Surrogate-model predictions

Q: What does ML-predicted HSE06 hybrid DFT give for Zr on Al's site next to interstitial Cr in zinc-blende AlAs (space group F-43m) (remark: shallow levels aren't counted)?
A: The transition level above valence band (+1/0) is 1.61 eV.

Task: estimate the ML-predicted HSE06 hybrid DFT result for Co in an interstitial position adjacent to Co in an interstitial position in HZO (space group Pc) (ordered alloy) (remark: shallow levels aren't counted).
Answer: transition level above valence band (0/-1) 4.81 eV